1. Ag16Ge17Te55Se12 glass: ML-r2SCAN with HSE06's shift (remark: a learned potential made the glass; this method failed a lab check) estimated optical band gap (Tauc) 0.4 eV
2. Rh3Fe3Cd2Zr4 in Pmma, no. 51: ML-r²SCAN incompressibility 136 GPa
3. TaZrBC(041) surface in Cmcm, no. 63: ML-r²SCAN work function 3.9 eV
4. W3Si2Ni4 in C2: ML-r²SCAN incompressibility 274 GPa